Approximate values: calculated results with some random noise added.

The short answer is that the approximate DFT-HSE06 maximum E$_{saddle}$ among steps that move the dopant for Ti migration by the vacancy mechanism in GeO2 (P42/mnm, rutile, on Ge's site, paired with a vacancy of Ge, charge -4) is about 3.04 eV.
Within the approximate DFT-r2SCAN approximation, the segregation energy at the most favorable site for the Tc impurity in Co at T = 400 K takes the value -0.79 eV.
With the approximate r2SCAN (VASP, on a learned potential's structure, cutoff ev: 450, mesh ang: 32, semicore: True) functional, the grain boundary segregation energy per defect for a Σ3(111) grain boundary in W with substitutional P at the tight site (2-fold supercell) works out to -2.4 eV.
This section concerns a film of rhombohedral IGZO (11-20) on rhombohedral lithium cobalt oxide (0001), whose conduction band step from the substrate to the film in approximate r2SCAN+rVV10 with HSE06 band edges is -2.5 eV.
